- Mg<sub>2</sub>Na<sub>2</sub>Si<sub>4</sub>O<sub>11</sub> (Pca2<sub>1</sub>), T = 300 K: ML-DFT (r2SCAN) phonon frequency below which 50% of the heat is carried 68 1/cm
- Al<sub>2</sub>BeSe<sub>4</sub> (Pnma): ML-DFT (r2SCAN) E 106 GPa
- CsKBa2As2Au2 (P21/m): ML-r2SCAN with spin–orbit coupling r2SCAN+SOC band gap 0.7 eV
- GaTeBr (P-1): ML-r2SCAN+rVV10 energy separation ΔE to the next valence band 0.08 eV